Within ML-r2SCAN+rVV10, amorphous B52Si38La10 oxide (remark: a learned potential made the glass) is found to have a formation energy relative to the pure elements of -2.84 eV atom⁻¹.

ScTiMnSi2 (C2/m) was studied in ML-r2SCAN, where its rigidity modulus equals 85 GPa.

ZnH10C10V2O2Nb (C2) was studied in ML-HSE06, where its clamped-ion dielectric permittivity ε(∞) equals 3.80.

Within ML-r2SCAN+rVV10 with HSE06 band edges, I4/mmm Ba2ZrO4(110) on P42/mnm TiO2(101) is found to have a valence band lineup (film measured from the substrate) of -0.33 eV.